Surrogate-model predictions

Crystal; Method; Remark; Work of separation [J/m²]
C2/m HgCdO2(11-1) on Pmn21 Ag3AsS4(110); estimated r2SCAN+rVV10; -; 0.53
Mo2N(100)/Cu3Ge(001) stack; estimated r2SCAN+rVV10; -; 2.78
RuAl(100)/SrHBr(001) stack; estimated r2SCAN+rVV10; this method failed a lab check: work of separation; 0.92
Sn(100) in contact with corundum-structured In2O3(01−12); estimated r2SCAN+rVV10; this method failed a lab check: a work of adhesion's change between two substrates; 1.16